Rough figures, taken from calculations and perturbed at random

We ran approximate HSE06 on the W_Hf-V_O complex in monoclinic HfO2 in P21/c (remark: some electrons of W_Hf–v_O(-3) may be the host's own) and found that its thermodynamic -2/-3 level above the valence band is 4.99 eV.
When Al substituting for Zr paired with a V_O vacancy in monoclinic ZrO2 in P21/c is calculated with approximate HSE06, the position of the +1/0 level above the VBM is 3.71 eV.
We ran approximate HSE06 on Al on the Si site paired with vanadium on the Si site in 4H-carborundum and found that its transition level above valence band (-1/-2) is 2.25 eV.
When an Al_Si substitution paired with germanium substituting for silicon in α-quartz SiO2 is calculated with approximate HSE06, the +1/0 charge-state transition energy above the VBM is -0.06 eV.
We ran approximate HSE06 on a vacant O site directly beside a vacancy left by a missing La atom in A-type La2O3 (remark: the host may rearrange around v_La–v_O(+2); a lower state of v_La–v_O(+2) may be missing; the host may rearrange around v_La–v_O(+1)) and found that its +2/+1 thermodynamic level (from VBM) is 1.04 eV.
When nitrogen at a tellurium site paired with a H_i interstitial in ZnTe in F-43m is calculated with approximate HSE06 (remark: the host may rearrange around N_Te–H_i(-2)), the position of the 0/-2 level above the VBM is 2.35 eV.
When a complex of chlorine replacing a sulfur atom and a vacant tungsten site in 2H-WS2 is calculated with approximate HSE06, the location of ε(-1/-2) above the valence band edge is 0.48 eV.
When the first-neighbour pair formed by N at a site normally held by O and a single N atom replacing O in bixbyite Y2O3 is calculated with approximate HSE06, the location of ε(+3/+2) above the valence band edge is 2.12 eV.
We ran approximate HSE06 on Si at a site normally held by C and a single As atom replacing C on neighbouring sites in C in Fd-3m and found that its transition level above valence band (+1/-1) is 4.34 eV.
When a single Mg atom replacing Si immediately neighbouring one Si atom in place of a host N atom in β-Si3N4 is calculated with approximate HSE06, the transition level above valence band (+3/+1) is 1.97 eV.
When one F atom in place of a host O atom adjacent to the N_O substitutional defect in rutile GeO2 is calculated with approximate HSE06 (remark: F_O–N_O(+6) may not be converged; F_O–N_O(+4) may not be converged; the host may rearrange around F_O–N_O(+6)), the transition level for +6/+4 relative to the VBM is 0.29 eV.
When a complex of the Bi-on-Si substitution and a single Au atom replacing Si at nearest-neighbour separation in c-Si is calculated with approximate HSE06 (remark: at or just beyond a band edge in HSE06), the -1/-2 thermodynamic level (from VBM) is 1.33 eV.
When Al on Si's site in orthorhombic Si2N2O is calculated with approximate HSE06, the transition level above valence band (+1/0) is 0.73 eV.
When N on O's site next to Zr on Sc's site in cubic Sc2O3 is calculated with approximate HSE06, the position of the +1/0 level above the VBM is 2.14 eV.
When a single Be atom replacing Al and substitutional C on the As site side by side in zinc-blende AlAs in F-43m is calculated with approximate HSE06 (remark: Be_Al–C_As(0) may not be converged), the 0/-1 thermodynamic level (from VBM) is 0.74 eV.